Estimates for ideal, clean interfaces

orthorhombic BaBr2 (101) covered by rhombohedral Bi (01-12) | ML-r2SCAN+rVV10 (remark: this method failed a lab check: work of separation) | work of separation 0.27 J/m2
Cmc21 MoP2(010) on C2/c CaAl4O7(110) | ML-r2SCAN+rVV10 (remark: this method failed a lab check: work of separation) | work of separation 1.16 J/m2
Pm-3m SrTl(111) on Pm-3m YPt3(110) | ML-r2SCAN+rVV10 | work of separation 3.03 J/m2
rhombohedral Sb2Te2Se (0001) covered by cubic Mo (110) | ML-r2SCAN+rVV10 (remark: this method failed a lab check: work of separation) | work of separation 1.7 J/m2
tetragonal AlInAs2 (100) [zincblende (110)] covered by cubic YIr2 (110) | ML-r2SCAN+rVV10 (remark: this method failed a lab check: work of separation) | work of separation 2.63 J/m2
cubic Cu3Au (111) covered by cubic NdMg2 (111) | ML-r2SCAN+rVV10 | work of separation 2.42 J/m2
CuZn(110) on CaMoO4(001) (scheelite structure) | ML-r2SCAN+rVV10 (remark: this method failed a lab check: a work of adhesion's change between two substrates) | work of separation 0.49 J/m2
Be (0001) deposited on Li3PO4 (110) | ML-r2SCAN+rVV10 (remark: this method failed a lab check: a work of adhesion's change between two substrates) | work of separation 0.54 J/m2
rhombohedral ZnTiO3 (10-14) covered by hexagonal Ti5Si3 (10-10) | ML-r2SCAN+rVV10 (remark: this method failed a lab check: work of separation) | work of separation 3.31 J/m2
orthorhombic OsSb2 (010) covered by hexagonal Zr (10-11) | ML-r2SCAN+rVV10 (remark: this method failed a lab check: work of separation) | work of separation 3.61 J/m2
tetragonal Nb4N5 (001) covered by rhombohedral PdCoO2 (01-15) | ML-r2SCAN+rVV10 | work of separation 2.41 J/m2
tetragonal SeO2 (100) covered by SiO2 (101) [I-42d] | ML-r2SCAN+rVV10 | work of separation 1.27 J/m2
orthorhombic Hf3AlN (001) covered by cubic Ag (111) | ML-r2SCAN+rVV10 | work of separation 2.5 J/m2
cubic La2O3 (110) covered by tetragonal Cr5B3 (101) | ML-r2SCAN+rVV10 (remark: this method failed a lab check: work of separation) | work of separation 2.07 J/m2
trigonal CaZn2As2 (0001) covered by monoclinic HfZrO4 (001) [ferroelectric hafnia (100)] | ML-r2SCAN+rVV10 | work of separation 0.99 J/m2
Pm-3m NbRh3(100) on Fddd TiSi2(111) | ML-r2SCAN+rVV10 | work of separation 4.71 J/m2